ML-r²SCAN gives ScTiGaSiSn (Cmce, #64) an absorption of a small sphere in water (700 to 1350 nm) of 4.80 μm²/μm³.